Approximate values: calculated results with some random noise added.

Within approximate r²SCAN (VASP, on a learned potential's structure, cutoff ev: 450, mesh ang: 45), the segregation energy normalized by the number of defects for the O-doped Ir Σ19(331) grain boundary (interstitial site 1) comes to about -2.10 eV.
In the approximate r²SCAN description of a Σ11(113) grain boundary in Ir with H in hole 1 and H in hole 2 and Si for its roomy atom and Si for its tight atom, in a 2-fold cell, the segregation energy normalized by the number of defects is -0.9 eV.
Approximate r²SCAN puts the segregation energy normalized by the number of defects for a Σ3(111) grain boundary in Mo with N for its roomy atom at -2.27 eV.
For reference, the approximate r²SCAN segregation energy normalized by the number of defects for a Σ9(221) grain boundary in Cu with C in hole 1 and C in hole 3 and C for its roomy atom and C for its tight atom is -0.5 eV.
For the Mo Σ5(310) grain boundary with P at interstitial site 1, we find the approximate r²SCAN segregation energy normalized by the number of defects to be about -2.6 eV.
The segregation energy normalized by the number of defects obtained with approximate r²SCAN for a (20-23) grain boundary in Ru with interstitial C at site 3 is about -0.6 eV.
Note that the approximate HSE06 (Ansatz, on a learned potential's structure, coarse mesh) segregation energy normalized by the number of defects for a Σ5(210) grain boundary in Mo with O in hole 1 and S in hole 2 and its roomy atom taken out, in a 2-fold cell is about -2.79 eV.
Turning to a Σ11(332) grain boundary in Mo with O in hole 2 and O in hole 3 and O for its roomy atom, the approximate r²SCAN (Ansatz, relaxing) segregation energy normalized by the number of defects amounts to -1.8 eV.
[approximate r²SCAN] The segregation energy normalized by the number of defects for Mo Σ13(510) GB + S_i (site 1) + O_i (site 2) is -2.80 eV.
The segregation energy normalized by the number of defects that approximate r²SCAN (VASP, on a learned potential's structure, cutoff ev: 450, mesh ang: 45, semicore: True) assigns to the Mo Σ13(510) GB with the atom at its compressed site removed is about -2.7 eV.
Estimated segregation energy normalized by the number of defects for a (10-13) grain boundary in Ru with C in hole 1 and S for its roomy atom (approximate HSE06 (Ansatz, on a learned potential's structure, coarse mesh)): -1.14 eV.
The approximate r²SCAN (Ansatz, relaxing) result for the segregation energy normalized by the number of defects of the second variant of the Σ11(332) copper grain boundary with oxygen in interstitial position 1 is about -1.4 eV.
The approximate r²SCAN (Ansatz, on a learned potential's structure, mesh ang: 32) value of the segregation energy normalized by the number of defects for the second configuration of the Cu Σ5(310) GB with interstitial C at site 2 is -0.2 eV.
